# Output of a DFT surrogate for possibly hypothetical materials (not first-principles results)

Compound & Space group & System & Functional & Remark & Result \\
\hline
intermetallic SrLaAl₄Zn₄ & #166 & - & ML-DFT-r2SCAN & - & formation energy -0.34 eV per atom \\
intermetallic Sr₂PdAu₃ & #99 & - & ML-DFT (LDA) & - & estimated band gap 0.00 eV \\
K1 Rb1 S1 Se2 Sn1 & #2 & - & ML-DFT-r2SCAN & - & electronic permittivity by r2SCAN 3.89 \\
InBiO₃ (indium bismuth oxide) & #163 & (101̄2) facet & ML-DFT-r2SCAN & - & ionization energy 5.62 eV \\
Hf₂Pd/Ge(110) metal-semiconductor junction & - & - & ML-DFT-r2SCAN & - & interface energy 0.26 J/m² \\
La₂Ir₃AgAs₄ (lanthanum iridium silver arsenide) & #115 & - & ML-DFT-r2SCAN & - & bulk modulus 141 GPa \\
Br2 Pr1 S2 Y1 & #166 & - & ML-r2SCAN+rVV10 & 4f levels left out & estimated band gap 3.12 eV \\
intermetallic Hf₂PdPt₃ & #194 & - & ML-DFT-r2SCAN & - & plasma frequency 2.81 eV \\
CoZn2O3 & Cc & - & ML-DFT-r2SCAN & - & mean lattice thermal conductivity with one isotope of each element at 300 K by the Boltzmann equation in r2SCAN 34 W/(m K) \\
amorphous Si₁₉In₁₁Te₇₀ & - & - & ML-r2SCAN with HSE06's shift & a learned potential made the glass; this method failed a lab check & estimated Tauc gap 0.99 eV \\
Ge1 O6 Te2 & #14 & Br dopant on a Te site (BrTe) & ML-DFT-HSE06 & further charges may be stable & transition level above valence band (+1/0) 2.63 eV \\
BaSr₃Zr₄Se₁₂ (barium strontium zirconium selenide) & #6 & (111) facet & ML-RPBE & - & adsorption energy of CO by RPBE -0.52 eV \\
1L-MoSe₂/Ta₂Se interface & - & - & ML-r2SCAN+rVV10 & - & unrelaxed work of separation 0.35 J/m² \\
Ge3 O12 Sn2 Te2 & #198 & - & ML-DFT-r2SCAN & - & bulk modulus 57 GPa \\
Sn(100) contact to MgGeO₃(110) & - & - & ML-r2SCAN+rVV10 with HSE06 band edges & this method failed a lab check & electron barrier 0.50 eV \\
Al₂Se₃ (aluminum selenide) & #9 & F dopant on a Se site (FSe), in the growth that favours it most & ML-r2SCAN with HSE06 band edges & further charges may be stable & formation energy with Fermi level in mid gap 1.24 eV \\